Machine-learning estimates, not calculations

film of hexagonal Ta2GaC(0001) on cubic RbF(100) by ML-r²SCAN+rVV10 (remark: this method failed a lab check: work of separation) -> work of separation 0.3 J/m²
film of orthorhombic MoGe2(001) on CsCl-type VTc(110) by ML-r²SCAN+rVV10 -> work of separation 4.1 J/m²
P63/mmc Os(0001) on Pm-3m YAg(111) by ML-r²SCAN+rVV10 -> work of separation 3.4 J/m²
Pd(001) on HfO2(110) (polar orthorhombic hafnia structure) by ML-r²SCAN+rVV10 (remark: this method failed a lab check: a work of adhesion's change between two substrates) -> work of separation 1.6 J/m²
film of orthorhombic Cu3Ge(001) on cubic SiGe(110) by ML-r²SCAN+rVV10 (remark: this method failed a lab check: work of separation) -> work of separation 2 J/m²
film of cubic CoSi2(110) on B3 AlSb(110) by ML-r²SCAN+rVV10 (remark: this method failed a lab check: work of separation) -> work of separation 1.6 J/m²
Pm-3m TiRu(100) on P63/mmc Zr(10-11) by ML-r²SCAN+rVV10 -> work of separation 5.5 J/m²
film of monoclinic Pd5B2(100) on MgCu2-type YNi2(110) by ML-r²SCAN+rVV10 -> work of separation 3.6 J/m²